These calculated values have been blurred a little, so none is exact.

The entry for a vacancy of O next to interstitial H in rutile GeO2 (P42/mnm) records the approximate hybrid DFT (HSE06) metastable transition level above valence band (+3/+2) as about 2.7 eV.
The table lists the approximate DFT (r2SCAN) metastable transition level above valence band (-1/-2) for a complex of an interstitial sodium atom and substitutional boron on the silicon site (Na_i–B_Si) in low quartz (SiO2) (remark: the host may rearrange around B_Si–Na_i(-2); some electrons of B_Si–Na_i(-2) may be the host's own) as about 5.6 eV.
The predicted metastable transition level above valence band (+1/0) for a complex of substitutional yttrium on the lanthanum site and substitutional germanium on the lanthanum site (YLa–GeLa) in hexagonal La2O3 (No. 164), using approximate hybrid DFT (HSE06), is 4.50 eV.
The approximate hybrid DFT (HSE06) result for the metastable transition level above valence band (-1/-2) of La on Zr's site next to Sc on Zr's site in monoclinic ZrO2 (P21/c) is about 1.05 eV.
For reference, the approximate hybrid DFT (HSE06) metastable transition level above valence band (+1/0) for a complex of an oxygen vacancy and an oxygen vacancy (VO–VO) in wurtzite ZnO (No. 186) is about 1.94 eV.
[approximate hybrid DFT (HSE06)] The metastable transition level above valence band (+1/0) for a complex of an interstitial fluorine atom and substitutional germanium on the zirconium site (F_i–Ge_Zr) in m-ZrO2 (remark: Ge_Zr–F_i can rearrange into a lower defect) is 0.03 eV.
For a complex of an interstitial hydrogen atom and an indium vacancy (H_i–V_In) in InGaZnO4 (No. 10, ordered alloy phase) (remark: the host may rearrange around v_In–H_i(0)), the approximate DFT (r2SCAN) metastable transition level above valence band (0/-1) is 0.3 eV.
The approximate DFT (r2SCAN) prediction for the metastable transition level above valence band (+4/+3) of a complex of substitutional chlorine on the oxygen site and substitutional carbon on the oxygen site (ClO–CO) in β-Ga2O3 (No. 12) is about 1.26 eV.
